# Estimates from a network trained on simulations for real and hypothetical materials

ML-r2SCAN+rVV10 with HSE06 band edges gives Fm-3m SrF2(111) on R-3 ZnSnF6(01-12) a valence band lineup (SrF<sub>2</sub> measured from ZnSnF<sub>6</sub>) of 1.7 eV.
ML-r2SCAN meta-GGA predicts that a Rh<sub>3</sub>Ni gate on ZrO<sub>2</sub>, interfacial oxygen 2 nm⁻² (remark: a learned potential made the glass; this method failed a lab check) has an effective work function of 4.9 eV.